YNiBi (110) on Ba₂BiSbO₆ (112̄0), coincidence cell 2 was studied in ML-r2SCAN+rVV10 with HSE06 band edges, where its electron barrier from Ba₂BiSbO₆ into YNiBi equals -0.52 eV.

Within ML-r2SCAN+rVV10 with HSE06 band edges, InGaP₂ (100) [zincblende (110)] on FeGa₃ (001) is found to have an electron barrier from FeGa₃ into InGaP₂ of 0.65 eV.

cubic ZrO₂ (110) on ScF₃ (110) was studied in ML-r2SCAN+rVV10 with HSE06 band edges, where its electron barrier from ScF₃ into ZrO₂ equals -0.71 eV.

Within ML-r2SCAN+rVV10 with HSE06 band edges, CoF₂ (100) on ZnSnF₆ (011̄2) is found to have an electron barrier from ZnSnF₆ into CoF₂ of 1.65 eV.

Within ML-r2SCAN+rVV10 with HSE06 band edges, Sr₂ZnN₂ (001) on Cs₂SeBr₆ (110) (Fm3̄m) is found to have an electron barrier from Cs₂SeBr₆ into Sr₂ZnN₂ of 0.89 eV.

Within ML-r2SCAN+rVV10 with HSE06 band edges, Fd-3m La2Sn2O7(100) on Pnna GeAsSe(001) is found to have an electron barrier from GeAsSe into La₂Sn₂O₇ of 1.51 eV.

Within ML-r2SCAN+rVV10 with HSE06 band edges, SiO₂ (100) (P4₁2₁2) on Sb₂S₃ (100) is found to have an electron barrier from Sb₂S₃ into SiO₂ of 2.82 eV.

Li₂O (111) on LiF (100) was studied in ML-r2SCAN+rVV10 with HSE06 band edges, where its electron barrier from LiF into Li₂O equals -1.10 eV.

LaCuO₂ (011̄2) on SnO₂ (110) was studied in ML-r2SCAN+rVV10 with HSE06 band edges, where its electron barrier from SnO₂ into LaCuO₂ equals 2.96 eV.

Within ML-r2SCAN+rVV10 with HSE06 band edges, CuAlS₂ (110) on Te₂O₅ (101̄), coincidence cell 2 is found to have an electron barrier from Te₂O₅ into CuAlS₂ of 1.86 eV.

Within ML-r2SCAN+rVV10 with HSE06 band edges, Bi₄Te₃ (101̄4) on MgCO₃ (101̄4) is found to have an electron barrier from MgCO₃ into Bi₄Te₃ of -2.74 eV.

ZnTe (110) on rhombohedral LaAlO₃ (0001) was studied in ML-r2SCAN+rVV10 with HSE06 band edges, where its electron barrier from LaAlO₃ into ZnTe equals -0.10 eV.

CuAlSe₂ (101) on HgCdO₂ (111̄) was studied in ML-r2SCAN+rVV10 with HSE06 band edges, where its electron barrier from HgCdO₂ into CuAlSe₂ equals 1.52 eV.

Within ML-r2SCAN+rVV10 with HSE06 band edges, AlAsO₄ (011̄2) on cubic CsPbBr₃ (100) is found to have an electron barrier from CsPbBr₃ into AlAsO₄ of 1.07 eV.

Within ML-r2SCAN+rVV10 with HSE06 band edges, LaOF (001) on orthorhombic BaTiO₃ (100) is found to have an electron barrier from BaTiO₃ into LaOF of 3.30 eV.

R3m BaTiO3(11-20) on P212121 Ag2GeO3(001) was studied in ML-r2SCAN+rVV10 with HSE06 band edges, where its electron barrier from Ag₂GeO₃ into BaTiO₃ equals 1.54 eV.